Calculated results with some random noise added

Task: estimate the approximate HSE06 result for a nearest-neighbor pair of Zr in place of one Al atom and La in place of one Al atom in α-Al2O3.
Answer: ε(+3/+2) − E_V -0.33 eV